Machine-learning estimates, not calculations

With ML-r2SCAN+rVV10, we obtain for P-3m1 TiTe2(0001) on Fd-3m LaPt2(100) a work of separation of 1.39 J/m².
Calculations on NiSi2(111)/CaCO3(0001) with ML-r2SCAN+rVV10 (remark: this method failed a lab check: work of separation) yield a work of separation of 0.63 J/m².
With ML-r2SCAN+rVV10, we obtain for CuBr(110)/TiCoSb(110) a work of separation of 1.56 J/m².
With ML-r2SCAN+rVV10, we obtain for Pm-3m ScF3(110) on Pm-3m BaZrO3(100) a work of separation of 0.67 J/m².